Estimated by a model fitted to DFT

compound  symmetry  case  method  remark  result
wurtzite AlN  P63mc  one Sn atom in place of a host Al atom with Mo on the Al sublattice as its nearest neighbour  ML-predicted HSE06  -  reaction energy gain for Mo_Al(0) + Sn_Al(-1) → Mo_Al–Sn_Al(-1) 0.83 eV
bulk hexagonal BN  -  substitutional Lu on the B site in the first coordination shell of the Nb_B substitutional defect  surrogate HSE06  -  fixed-charge binding energy for Lu_B(0) + Nb_B(+2) → Lu_B–Nb_B(+2) 1 eV
monoclinic ZrO2  P21/c  single F interstitial and interstitial Fe side by side  estimated HSE06  shallow levels aren't counted  transition level above valence band (0/-1) 3.91 eV
germanium  -  Te on Ge's site next to interstitial Cl  surrogate HSE06  shallow levels aren't counted  transition level above valence band (+2/+1) 0.1 eV